Estimates for ideal, clean interfaces

## InGa3N4(010) [wurtzite (11-20)] on top of CoAsS(100)
estimated r²SCAN+rVV10 results
separation work: 1.55 J/m^2

## CuPd(110)–Mo2B(101) interface
estimated r²SCAN+rVV10 results
remark: this method has passed no lab check, and failed one on pairs that react
ideal work of separation (W_sep): 4.07 J/m^2

## La(111)–Al-ended Ti2AlC(0001) interface
estimated r²SCAN+rVV10 results
remark: this method has passed no lab check, and failed one on pairs that react
ideal work of separation (W_sep): 2.22 J/m^2

## Cr(110)–TaB(101) interface
estimated r²SCAN+rVV10 results
remark: this method has passed no lab check, and failed one on pairs that react
ideal work of separation (W_sep): 3.9 J/m^2